Machine-learning estimates, not calculations

{"compound": "N-ended Ta₂N (0001) covered by V (110)", "method": "ML-r²SCAN+rVV10", "remark": "this method has passed no lab check, and failed one on pairs that react", "work of separation [J/m²]": 5.54}